Predictions of a model fitted to DFT.

[ML-r²SCAN] YMnAg₄ (Pmma): Drude plasma frequency = 3.68 eV
[ML-r2SCAN+rVV10] HfRh3Zn2 (P-3m1), (0001) surface: vacuum work function = 4.72 eV
[ML-r2SCAN+rVV10] amorphous Si₀.₆₅La₀.₂₄Ba₀.₁₁O₁.₄₂₃N₀.₂₃₂ (remark: a learned potential made the glass): energy of formation from the elements = -2.96 eV/atom
[ML-r²SCAN] Cu₂NiSi(103) (I4̄m2): vacuum work function = 4.77 eV
[ML-r2SCAN+rVV10 with HSE06 band edges] SnS₂ (P6₃mc), N incorporated on the S sublattice (N_S) (remark: further charges may be stable): (0/−) acceptor level above the valence band = 1.37 eV
[ML-r²SCAN] Ta₂WCu (Pmm2): Drude plasma frequency = 4.87 eV
[ML-r²SCAN] Cs₂AgF₄(401) (Cmce): specific surface energy = 0.25 J m-2
[ML-r²SCAN] ZnIn₃Fe₄Ni₈ (Imm2): predicted Eg = 0.00 eV
[ML-r²SCAN] SrHg₃Ti₄O₁₂ (Im3̄): modulus of elasticity in shear = 97 GPa
[ML-r2SCAN+rVV10] Na₂CdGeTe₃S (P2₁): CBM effective mass = 0.53 mₑ
[ML-r²SCAN] L12 HfIr₃, neutral Ir vacancy defect (Vac_Ir), Ir-rich: formation energy = 2.88 eV
[ML-RPBE] Ta₂Pd₉Ag(112) (I4/mmm): CO adsorption energy (RPBE) = -1.27 eV
[ML-r²SCAN] Mg₂ZrSi₂Ni₃ (Cm): predicted Eg = 0.00 eV
[an ML model of an optimally tuned hybrid] BeTiN2 (I-42d): predicted Eg = 3.45 eV
[ML-r²SCAN] Ti2Au6Zn (C2/m): ΔEf = -0.35 eV/atom
[ML-r2SCAN+rVV10] amorphous Ge₄Si₇₁Te₂₅ (remark: a learned potential made the glass): energy of formation from the elements = 0.15 eV/atom
[ML-r2SCAN+U] InMoO3 (P42/mnm): predicted Eg = 1.14 eV
[ML-r²SCAN] YScZrO₅(100) (Cmc2₁): valence band maximum below the vacuum level = 5.77 eV
[ML-r2SCAN with HSE06's shift] amorphous 66.7ZrO₂–11.1Ga₂O₃–22.2SnO₂ (mol%) (remark: a learned potential made the glass; this method failed a lab check): predicted Tauc optical gap = 4.50 eV
[ML-r²SCAN] crystalline SiTaC2 on amorphous ZrO2 (remark: a learned potential made the glass): work of adhesion Wad for rigid separation = 1.95 J m-2
[ML-r2SCAN+rVV10 with HSE06 band edges] Ni(001) on ZnF2(110) (rutile structure): n-type SBH = 1.71 eV
[ML-r2SCAN+rVV10 with HSE06 band edges] P42/mnm MgF2(110) on R-3 MgPdF6(01-12): VBM of MgF₂ relative to MgPdF₆ = -0.12 eV
[ML-r²SCAN] CaMg₅In₃(112̄0) (P6₃/mcm): specific surface energy = 0.66 J m-2
[ML-r2SCAN+U and HSE06] Rb₃Nb(CO₃)(VO₄) (P2₁/m): optical permittivity ε_opt = 2.92